# Learned estimates of DFT results for materials that may not exist

La$_6$CoTe$_2$ in P$\bar{6}$2m by ML-r2SCAN+rVV10 => log moment slope with log volume 6.80
Ca$_2$AlGa$_3$Se$_2$S$_6$ in C2/c by ML-r2SCAN+rVV10 and r2SCAN => hole Frohlich coupling 2.30
Cs2CoMnS4 in P-6m2 by ML-r2SCAN+rVV10 => cohesive energy 3.81 eV/atom
Mn2FePt9 in P4/mmm by ML-r2SCAN meta-GGA => resistivity times mean free path 9.9 ×10⁻¹⁶ Ω m²
CuO2 in Pbca, (021) surface, from the bulk band edges by ML-HSE06 hybrid DFT => electron affinity 5.41 eV
BaGeO$_3$(001)/Gd$_2$Ti$_2$O$_7$(110) junction by ML-r2SCAN+rVV10 => shortest distance across 2.05 Å
Rb2Te3 in Pnma by ML-r2SCAN+rVV10 => mean sound speed 1.58 km/s
ScZn$_3$ in Pm$\bar{3}$m by ML-r2SCAN meta-GGA => vibrational free energy (200 K) 0.8 meV/atom
Fe30NiAu in Fm-3m by ML-r2SCAN meta-GGA => states at Fermi level with spin-orbit coupling 0.638 per eV per atom
CaW$_2$O$_7$ in P2$_1$/c by ML-r2SCAN meta-GGA => bulk over shear modulus 1.89
SrSc$_4$B$_4$OGe$_2$ in P3m1 by ML-r2SCAN meta-GGA => net magnetic moment 0.000 μB/atom
CrSnTeO5 in P21/c by ML-r2SCAN+U => vibrational free energy (50 K) 65.3 meV/atom
Hf$_7$Ga$_2$Co$_4$Ir$_6$ in P4/mmm by ML-r2SCAN meta-GGA => states at the Fermi level 0.294 per eV per atom
La$_2$Cu$_6$In$_3$ in P$\bar{6}$2m by ML-r2SCAN meta-GGA => interband ε2 (1 eV) 43.1
Mg$_6$ScSn$_8$Au$_3$ in R$\bar{3}$m by ML-r2SCAN meta-GGA => interband ε2 (3 eV) 14.2
Ta$_6$PdAu in Pm$\bar{3}$ by ML-r2SCAN meta-GGA => interband ε2 (0.75 eV) 61
Y$_7$LuMg$_8$Co$_{24}$B$_8$ in P1 by ML-r2SCAN+rVV10 => size of the spin polarisation at Fermi level 0.8 %
BaNbN$_3$ in P2/m by ML-r2SCAN meta-GGA => elastic constant (C44) 35.0 GPa
PtZn$_2$ in C2/m by ML-r2SCAN meta-GGA => net magnetic moment 0.000 μB/atom
Tl$_4$PuS$_4$ in C2/m by ML-r2SCAN+rVV10 shifted to the HSE06 gap => refractive index at long wavelengths 2.89
LaTiS$_3$ in Pnma, at 300 K by ML-r2SCAN+U => lattice thermal conductivity (c) 2.43 W/(m K)
Cr$_4$In$_3$ in I4/mmm by ML-r2SCAN meta-GGA => interband ε2 (3 eV) 20.6
TaNb3Si5 in P4/mmm by ML-r2SCAN meta-GGA => states at Fermi level 0.339 per eV per atom
cubic antiperovskite Sr$_3$AsN by ML-r2SCAN meta-GGA => mean longitudinal polar phonon 30.4 meV